Neural-network predictions for real and hypothetical materials

compound & symmetry & theory & work function [eV] \\
\hline
(001)-oriented orthorhombic KW$_{3}$Te$_{3}$ surface & No. 62 & ML-r2SCAN+rVV10 & 3.24 \\
(100)-oriented monoclinic Rb$_{5}$Y$_{2}$Ti$_{4}$Cd surface & No. 8 & ML-DFT-r2SCAN & 2.10 \\